A fitted model's guesses for real and hypothetical materials (not simulated directly):

With ML-r2SCAN and r2SCAN+rVV10, we obtain for Ba2BiAuS5 in Cmc21, no. 36 a static dielectric constant of 25.0. With ML-r2SCAN+U and PBEsol+U, we obtain for Fe2GaVO6 in I41/acd, no. 142 a static dielectric constant of 18.3. Calculations on SnV2O7 in C2, no. 5 with ML-r2SCAN+U yield a static dielectric constant of 9.6. Calculations on TaTlP2W2Se13 in P-62m, no. 189 with ML-r2SCAN+rVV10 and PBEsol+U yield a static dielectric constant of 12.8. With ML-r2SCAN, we obtain for Cd(NH3)F2 in Cm, no. 8 a static dielectric constant of 6.34. Calculations on LuMgZnAsS4 in P2/m, no. 10 with ML-HSEsol yield a static dielectric constant of 12.7. With ML-r2SCAN+U and HSE06, we obtain for Hf3V6Cu5Ge2O24 in R3, no. 146 a static dielectric constant of 23.7. With ML-r2SCAN and r2SCAN+rVV10, we obtain for Ge3SSe2 in P3m1, no. 156 a static dielectric constant of 54.4. With ML-r2SCAN, we obtain for Mg2MoO4(UO3) in P21, no. 4 a static dielectric constant of 19.4. Calculations on La18Y7Lu7O48 in P2/m, no. 10 with ML-r2SCAN yield a static dielectric constant of 20.0. With ML-r2SCAN, we obtain for Ba2AlNbS6 in P21/c a static dielectric constant of 63.6. With ML-r2SCAN and r2SCAN+rVV10, we obtain for Zn3(AlO4)2·8H2O in C2/m, no. 12 a static dielectric constant of 6.01. Calculations on Bi6O7Cl3F in Pnma, no. 62 with ML-r2SCAN yield a static dielectric constant of 38.6. With ML-r2SCAN and r2SCAN+rVV10, we obtain for Bi2Se2S in R3m a static dielectric constant of 60.8. With ML-r2SCAN, we obtain for NdBO3 in R-3c, no. 167 a static dielectric constant of 15.5. With ML-r2SCAN and r2SCAN+rVV10, we obtain for KNaThCl6 in P-31c, no. 163 a static dielectric constant of 5.61. With ML-r2SCAN+U and HSE06, we obtain for Re2NiMnO6 in P21/c, no. 14 a static dielectric constant of 16.5. With ML-r2SCANh, we obtain for Rb2Zn2OS2 in Fmmm a static dielectric constant of 8.2. With ML-r2SCAN+rVV10, we obtain for Cs3NbTeS3 in Pm, no. 6 a static dielectric constant of 6.7. Calculations on Ge4NbN7 in F-43m, no. 216 with ML-r2SCAN yield a static dielectric constant of 16.0. Calculations on ordered Hg0.25Zn0.75S in P-43m, no. 215 with ML-r2SCAN and r2SCAN+rVV10 yield a static dielectric constant of 10.6. Calculations on Y2SnSiTe6 in Cmc21, no. 36 with ML-r2SCAN and r2SCAN+rVV10 yield a static dielectric constant of 15.8. Calculations on BaGe(SO4)2 in R-3m with ML-r2SCAN yield a static dielectric constant of 20.8. Calculations on K3Sn(OH)S3·H2O in P-1, no. 2 with ML-r2SCAN yield a static dielectric constant of 7.3.